formula & symmetry & theory & result \\
\hline
triclinic Ti3Al4Ga8O24 & P-1 & ML-r2SCAN meta-GGA & static dielectric constant 18.5 \\
(114) tetragonal Pb3TiO5 surface & P4/nmm & ML-r2SCAN+rVV10 & surface energy 0.60 J/m² \\